Estimates for ideal, clean interfaces

P3̄m1 Ta₂C(0001) on top of Pm3̄m LuPd(111) was studied in ML-r2SCAN+rVV10, where its ideal work of separation equals 3.46 J/m2.

C2/c Li₃TaO₄(001) on top of Fm3̄m CrN(100) was studied in ML-r2SCAN+rVV10, where its ideal work of separation equals 2.91 J/m2.

Im3̄m Ta(110) on top of Fdd2 PtF₄(010) was studied in ML-r2SCAN+rVV10 (remark: this method failed a lab check: work of separation), where its ideal work of separation equals 6.17 J/m2.

I4/mcm Co₂B(101) on top of Cmcm ScGe(010) was studied in ML-r2SCAN+rVV10, where its ideal work of separation equals 3.39 J/m2.

Within ML-r2SCAN+rVV10, P3̄m1 TiS₂(0001) on top of Pnma BaH₂(001) is found to have an ideal work of separation of 0.59 J/m2.

Within ML-r2SCAN+rVV10, I4/m Zr₅Te₄(100) on top of Fd3̄m La₂Zr₂O₇(110) (remark: this method failed a lab check: work of separation) is found to have an ideal work of separation of 1.07 J/m2.

Pm-3m RuAl(111) on R3m MoS2(0001) was studied in ML-r2SCAN+rVV10 (remark: this method failed a lab check: work of separation), where its ideal work of separation equals 1.66 J/m2.

Zn(0001)/CaSnO₃(001) (orthorhombic perovskite type) was studied in ML-r2SCAN+rVV10 (remark: this method failed a lab check: a work of adhesion's change between two substrates), where its ideal work of separation equals 1.02 J/m2.

Within ML-r2SCAN+rVV10, P6/mmm NbAu₂(101̄0) on top of Pm3̄m YMg(111) is found to have an ideal work of separation of 3.89 J/m2.

P4₂/mnm MoO₂(001) on top of P6₃/m Ti₃Se₄(101̄0) was studied in ML-r2SCAN+rVV10, where its ideal work of separation equals 2.02 J/m2.

P6₃/mmc BN(0001) on top of R3̄m Ba₂PCl(101̄4) was studied in ML-r2SCAN+rVV10, where its ideal work of separation equals 0.34 J/m2.

Within ML-r2SCAN+rVV10, Fm3̄m Ag(100) on top of Pm3̄m LaSn₃(100) is found to have an ideal work of separation of 1.61 J/m2.